Estimated by a model fitted to DFT

ML-r²SCAN+rVV10 gives Pm-3m TiRe(110) on Fd-3m La2Hf2O7(110) (remark: this method failed a lab check: work of separation) a work of separation of 1.31 J/m².
ML-r²SCAN+rVV10 predicts that an YAg(100)/Rb₂S₃(010) junction (remark: this method failed a lab check: work of separation) has a work of separation of 3.26 J/m².
ML-r²SCAN+rVV10 gives the K(110)/ZrO₂(1̄11) (baddeleyite structure) interface (remark: this method failed a lab check: a work of adhesion's change between two substrates) a work of separation of 0.56 J/m².
ML-r²SCAN+rVV10 gives a cubic TaN(100)/Cs₂TeBr₆(100) junction (remark: this method failed a lab check: work of separation) a work of separation of 0.34 J/m².
ML-r²SCAN+rVV10 gives a MoSi₂(001)/Ag₂BaSnSe₄(001) junction (remark: this method failed a lab check: work of separation) a work of separation of 1.08 J/m².
ML-r²SCAN+rVV10 gives a ScB₁₂(111)/YMg(100) junction a work of separation of 4.46 J/m².
ML-r²SCAN+rVV10 gives a NbB(010)/AgInO₂(011̄2) junction (remark: this method failed a lab check: work of separation) a work of separation of 2.65 J/m².
ML-r²SCAN+rVV10 gives a TaN(101̄0) (P6̄m2)/Li₂PdO₂(001) junction (remark: this method failed a lab check: work of separation) a work of separation of 0.65 J/m².
ML-r²SCAN+rVV10 predicts that an In(101)/Fe(100) junction has a work of separation of 2.76 J/m².
ML-r²SCAN+rVV10 gives P213 FeSi(110) on F-43m YNiSb(110) a work of separation of 3.05 J/m².
ML-r²SCAN+rVV10 gives P63/mmc Ti3AlC2(0001) on P63/mmc Re(0001) a work of separation of 5.16 J/m².
ML-r²SCAN+rVV10 predicts that a MgCu₂(100)/NaInSe₂(112̄0) junction (remark: this method failed a lab check: work of separation) has a work of separation of 1.38 J/m².